orthorhombic MgGaON (Pca2₁), at 300 K by ML-r2SCAN => median group velocity v_g of the heat carriers 3.9 km/s
hexagonal ZnPdY (P6̄2m) by ML-r2SCAN => D(E_F) 0.7 per eV per atom